Estimates for ideal, clean interfaces

| Compound | Functional | Remark | Work of separation W_sep [J/m²] |
|---|---|---|---|
| I4/mmm TaNi2(001) grown on I4122 CdAs2(100) | surrogate r2SCAN+rVV10 | this method failed a lab check: work of separation | 2.58 |
| Pm-3m Ni3Ge(110) grown on I4/mcm Mo5Si3(110) | surrogate r2SCAN+rVV10 | - | 5.3 |
| Fm-3m AcH2(111) grown on P-3m1 TiSe2(0001) | surrogate r2SCAN+rVV10 | - | 1.54 |
| Pm-3m TbHg(111) grown on Pmmn Cu3Ge(100) | surrogate r2SCAN+rVV10 | - | 2.21 |
| I4/mcm Ta2Ni(110) on Pm-3m LuPd(111) | surrogate r2SCAN+rVV10 | - | 4.24 |
| P-62m CaAgAs(0001) grown on R-3 CrGeTe3(0001) | surrogate r2SCAN+rVV10 | - | 0.6 |
| Pnma PtGe(101) grown on I4/mmm La2BiO2(101) | surrogate r2SCAN+rVV10 | - | 1.37 |
| I4/mcm CuAl2(110) grown on P63/mmc CuS(0001) | surrogate r2SCAN+rVV10 | - | 1.68 |